ML estimates for materials that may not exist:

When Ca5Sc5Hg2Pt8 (Pmm2) is calculated with ML-r2SCAN meta-GGA, the Drude plasma frequency is 3.09 eV.
When Pt5Ca2Si4 (Fmmm) is calculated with ML-r2SCAN meta-GGA, the Drude plasma frequency is 3.82 eV.
When BaPd4Sn12 (Im-3) is calculated with ML-r2SCAN meta-GGA, the Drude plasma frequency is 3.31 eV.
When I24H24Cl6Sb (P-1) is calculated with ML-r2SCAN+rVV10, the Drude plasma frequency is 0.79 eV.
When Cr2CoSb3 (P-31m) is calculated with ML-r2SCAN meta-GGA, the Drude plasma frequency is 3.21 eV.
We ran ML-r2SCAN meta-GGA on Ru2CaAs2 (I4/mmm) and found that its Drude plasma frequency is 3.91 eV.
We ran ML-r2SCAN meta-GGA on Sr2Ni16As (R3m) and found that its Drude plasma frequency is 2.50 eV.
When SnGa4Ag (P6/mmm) is calculated with ML-r2SCAN meta-GGA, the Drude plasma frequency is 8.28 eV.
When HfP (P2_13) is calculated with ML-r2SCAN meta-GGA, the Drude plasma frequency is 4.07 eV.
When Ti3Mn3NbReC4 (C2/m) is calculated with an ML model of the bands' velocities (r2SCAN, with PBEsol's spin-orbit correction), the ħω_p (r²SCAN) is 2.30 eV.
When SnZn17Mg10Ca (P4/m) is calculated with ML-r2SCAN meta-GGA, the Drude plasma frequency is 5.16 eV.
We ran ML-r2SCAN meta-GGA on Sn4Ni4Ca3 (Immm) and found that its Drude plasma frequency is 3.63 eV.
When Mg2PdIn2 (I23) is calculated with ML-r2SCAN meta-GGA, the Drude plasma frequency is 5.45 eV.
When AlSn3Pd4 (R3) is calculated with ML-r2SCAN meta-GGA, the Drude plasma frequency is 4.23 eV.
When In3La4Ge (Pmm2) is calculated with ML-r2SCAN meta-GGA, the Drude plasma frequency is 2.08 eV.
We ran ML-r2SCAN meta-GGA on HfMoAl (Amm2) and found that its Drude plasma frequency is 2.43 eV.